formula & space group & functional & result \\
\hline
MgReAg2Te3Se & R-3 & ML-r2SCAN+rVV10 & hole effective mass m$_h$* 0.65 m_0 \\
C$_{18}$H$_4$Br$_4$N$_4$S$_4$ & P-1, No. 2 & ML-r2SCAN+rVV10 & hole effective mass m$_h$* 3.4 m_0 \\
SrTiTeO5 & C2/c & ML-DFT (r2SCAN) & hole effective mass m$_h$* 1.41 m_0 \\
CsRe3Te4Br2 & P21/c & ML-r2SCAN+rVV10 & hole effective mass m$_h$* 2.11 m_0 \\
Pr2Si9B36S & Cm & ML-DFT (r2SCAN) & hole effective mass m$_h$* 0.85 m_0 \\
Rb$_3$Al$_2$(PO$_4$)$_3$ & Cmc2$_1$, No. 36 & ML-DFT (r2SCAN) & hole effective mass m$_h$* 14.8 m_0 \\
rhombohedral Pb3HfIBrO4 & No. 166 & ML-DFT (r2SCAN) & hole effective mass m$_h$* 0.87 m_0 \\
SrZnSnF$_6$ & P312, No. 149 & ML-DFT (r2SCAN) & hole effective mass m$_h$* 1.72 m_0 \\
Li$_2$MnS$_3$ & C2/m, No. 12 & ML-DFT (r2SCAN) & hole effective mass m$_h$* 1.08 m_0 \\
SnTiO$_3$ & Pm-3m, No. 221 & ML-DFT (r2SCAN) & hole effective mass m$_h$* 0.66 m_0 \\
C$_{10}$H$_2$F$_4$O$_2$Te & P-1, No. 2 & ML-r2SCAN+rVV10 & hole effective mass m$_h$* 3.5 m_0 \\
C7H7InN4 & P21/c & ML-r2SCAN+rVV10 & hole effective mass m$_h$* 5.2 m_0 \\
C13H12N4O4 & P21 & ML-DFT (r2SCAN) & hole effective mass m$_h$* 9.6 m_0 \\
Ga$_2$V$_4$S$_7$ & R3m, No. 160 & ML-DFT (r2SCAN) & hole effective mass m$_h$* 5.8 m_0 \\
Y$_4$Ag(TeO$_3$)$_5$Cl$_3$ & C2, No. 5 & ML-DFT (r2SCAN) & hole effective mass m$_h$* 8.6 m_0 \\
In3Mg2CrS8 & R-3m & ML-DFT (r2SCAN) & hole effective mass m$_h$* 2.07 m_0 \\
Rb$_2$LiIrCl$_6$ & P-3m1, No. 164 & ML-r2SCAN+rVV10 & hole effective mass m$_h$* 3.6 m_0 \\
LiTlCd$_2$As$_6$O$_{12}$ & P2$_1$/c, No. 14 & ML-DFT (r2SCAN) & hole effective mass m$_h$* 4.6 m_0 \\
CPONbCl$_2$ & P2$_1$/c, No. 14 & ML-r2SCAN+rVV10 & hole effective mass m$_h$* 3.9 m_0 \\
Mg11Pd2O13 & Immm & ML-r2SCAN+U & hole effective mass m$_h$* 1.93 m_0 \\
C$_{28}$H$_{28}$O$_2$P$_2$ & P-1, No. 2 & ML-r2SCAN+rVV10 & hole effective mass m$_h$* 8.7 m_0 \\
CdMgO2 & Pc & ML-DFT (r2SCAN) & hole effective mass m$_h$* 2.55 m_0 \\
PbGe2VO7 & I-4 & ML-r2SCAN+U & hole effective mass m$_h$* 18.7 m_0 \\
NaGa7Bi2Se22 & P-3m1 & ML-HSE06 with spin-orbit coupling where it matters, averaged at 300 K, over all directions & direction-averaged hole mass from HSE06 1.43 m_0 \\
Cs$_2$Rb$_2$Sb$_2$O$_5$ & Cm, No. 8 & ML-r2SCAN+rVV10 & hole effective mass m$_h$* 3.9 m_0 \\
Ge$_{20}$H$_{18}$B$_2$Se$_2$O$_{12}$ & P321, No. 150 & ML-r2SCAN+rVV10 & hole effective mass m$_h$* 1.78 m_0 \\
Ag$_3$Al$_2$F$_9$ & R-3c, No. 167 & ML-DFT (r2SCAN) & hole effective mass m$_h$* 20.3 m_0 \\
Cs$_3$Ba$_2$CdF$_9$ & I4/mmm, No. 139 & ML-DFT (r2SCAN) & hole effective mass m$_h$* 2.57 m_0 \\
C$_{16}$H$_6$F$_{10}$Ho$_2$ & P-1, No. 2 & ML-r2SCAN+rVV10 & hole effective mass m$_h$* 5.4 m_0 \\
Li$_7$Ga$_7$Si$_8$Ge$_8$WN$_{32}$ & P-1, No. 2 & ML-DFT (r2SCAN) & hole effective mass m$_h$* 7.0 m_0 \\
Mg$_4$Sc$_3$AlAg$_4$F$_{24}$ & P2$_1$, No. 4 & ML-DFT (r2SCAN) & hole effective mass m$_h$* 26.2 m_0 \\
CrSi11O25 & P2 & ML-DFT (r2SCAN) & hole effective mass m$_h$* 13.2 m_0 \\